an ML model of the study of adsorption in HSE06+D4 (starting from r2SCAN+rVV10's structures) gives the (210) surface of AuBi4Cd4In4Li3 (Fm-3m) a HSE06+D4 adsorption energy of carbon of 4.29 eV.